Estimated by a model fitted to DFT

[ML-r2SCAN+rVV10] P63/mmc TiSe(10-10) on Pm-3m AuZn(110): work of separation = 1.03 J/m²